# Estimates from a network trained on simulations for real and hypothetical materials (not simulated directly)

With ML-HSE, we obtain for Ba2MgIn2Se6 [Fddd] an estimated electronic band gap of 2.38 eV.

Calculations on BiB<sub>2</sub>Te<sub>4</sub> [No. 126] with ML-HSE yield an estimated electronic band gap of 1.46 eV.

Calculations on K<sub>2</sub>SiH<sub>3</sub>Cl<sub>3</sub> [No. 11] with ML-HSE yield an estimated electronic band gap of 5.98 eV.

Calculations on Cs3BiV2O8 [P-3m1] with ML-HSE yield an estimated electronic band gap of 4.61 eV.

With ML-GW (G₀W₀@r²SCAN), we obtain for La<sub>3</sub>TaO<sub>7</sub> [No. 20] an estimated electronic band gap of 5.69 eV.

Calculations on Mg<sub>2</sub>ZrO<sub>4</sub> [No. 91] with ML-HSE yield an estimated electronic band gap of 6.25 eV.

With ML-HSE, we obtain for KTe<sub>2</sub>S<sub>4</sub> [No. 14] an estimated electronic band gap of 1.50 eV.

With ML-HSE, we obtain for C<sub>18</sub>H<sub>17</sub>ClN<sub>2</sub>Sc<sub>2</sub> [No. 2] an estimated electronic band gap of 3.38 eV.

Calculations on Rb<sub>2</sub>Sc(HPO<sub>3</sub>)<sub>2</sub>Cl [No. 164] with ML-HSE yield an estimated electronic band gap of 6.44 eV.

With ML-HSE, we obtain for KLiZnSe<sub>2</sub> [No. 119] an estimated electronic band gap of 2.86 eV.

With ML-HSE, we obtain for NaPbInCl<sub>6</sub> [No. 163] an estimated electronic band gap of 4.28 eV.

Calculations on Cu<sub>3</sub>MgBeO<sub>5</sub> [No. 105] with ML-HSE yield an estimated electronic band gap of 2.78 eV.

With ML-HSE, we obtain for LiTlZnF<sub>6</sub> [No. 163] an estimated electronic band gap of 4.53 eV.

Calculations on In<sub>3</sub>Cu<sub>10</sub>Ag<sub>2</sub>HgPt<sub>5</sub> [No. 49] with ML-HSE yield an estimated electronic band gap of 0.00 eV.

With ML-DD-RSH-CAM with spin-orbit coupling, we obtain for Zn2HfO4 [C2/m] an estimated electronic band gap of 5.99 eV.

With ML-HSE, we obtain for Rb2Zn3SiP4 [C222] an estimated electronic band gap of 1.18 eV.